ML-r2SCAN predicts that NaCuThS3 (Cmcm) has a hole mass of 2.1 mₑ.

ML-r2SCAN+U predicts that trigonal PdNiZnF$_{6}$ (#163) has a hole mass of 6 mₑ.

ML-r2SCAN+U gives orthorhombic BeSrGeO$_{4}$ (#59) a hole mass of 2.8 mₑ.

ML-r2SCAN+rVV10 predicts that monoclinic ordered Ba$_{3}$Al$_{2}$Te$_{3.5}$Se$_{1.5}$S (#12) has a hole mass of 1.0 mₑ.

ML-r2SCAN predicts that triclinic Zn$_{14}$CuTlS$_{16}$ (#2) has a hole mass of 1.9 mₑ.

ML-r2SCAN predicts that triclinic Y$_{3}$WP$_{4}$O$_{16}$ (#1) has a hole mass of 26 mₑ.

ML-r2SCAN+U predicts that Co7(TeO3)4Cl6 (C2/c) has a hole mass of 11 mₑ.

ML-r2SCAN predicts that rhombohedral IrAgNa$_{2}$Cl$_{6}$ (#146) has a hole mass of 4 mₑ.

ML-r2SCAN gives triclinic Pt$_{3}$GaZnScSr$_{2}$O$_{12}$ (#2) a hole mass of 3.2 mₑ.

ML-r2SCAN+U gives Ba4Lu2UNbO12 (Fm-3m) a hole mass of 11 mₑ.

ML-r2SCAN predicts that hexagonal GaNiY$_{3}$S$_{7}$ (#173) has a hole mass of 2.6 mₑ.

ML-r2SCAN+rVV10 gives tetragonal ordered As$_{4}$Se$_{0.5}$S$_{2.5}$ (#129) a hole mass of 1.2 mₑ.

ML-r2SCAN+rVV10 gives Tl4IBr3 (Cmmm) a hole mass of 0.4 mₑ.

ML-r2SCAN predicts that triclinic Tm$_{4}$Te$_{4}$O$_{26}$S$_{4}$ (#2) has a hole mass of 7 mₑ.

ML-r2SCAN predicts that monoclinic TaGa$_{11}$Sc$_{6}$O$_{28}$ (#5) has a hole mass of 6 mₑ.

ML-r2SCAN+rVV10 predicts that triclinic ordered K$_{1.5}$Rb$_{0.5}$Be$_{3}$Ge$_{2}$Se$_{8}$ (#2) has a hole mass of 1.8 mₑ.

ML-r2SCAN+rVV10 gives C16H14ClNO4 (P-1) a hole mass of 10 mₑ.

ML-r2SCAN+rVV10 gives monoclinic Na$_{2}$Zn$_{2}$(C$_{2}$O$_{4}$)$_{3}$·2H$_{2}$O (#14) a hole mass of 7 mₑ.

ML-r2SCAN+rVV10 predicts that K4Na2TlCdSbBr12 (R-3) has a hole mass of 2.1 mₑ.

ML-r2SCAN+rVV10 predicts that triclinic AlAgBr$_{2}$Cl$_{2}$ (#1) has a hole mass of 4 mₑ.

ML-r2SCAN predicts that Cs2Sb2MoI6O21 (P-1) has a hole mass of 10 mₑ.

ML-r2SCAN gives rhombohedral InCd$_{2}$BiO$_{6}$ (#146) a hole mass of 4 mₑ.

ML-r2SCAN+rVV10 predicts that hexagonal KSrPO$_{4}$·6H$_{2}$O (#186) has a hole mass of 13 mₑ.

ML-r2SCAN+rVV10 predicts that rhombohedral MgCa$_{4}$Ge$_{7}$Cl$_{24}$ (#148) has a hole mass of 6 mₑ.